Neural-network predictions (not calculations)

With ML-r²SCAN, we obtain for Cu4ScS4 in I-42m a formation energy of -0.73 eV per atom.

Calculations on Al1 Cu3 Ni1 Sc2 Y1 in R-3m with ML-r²SCAN yield a formation energy of -0.36 eV per atom.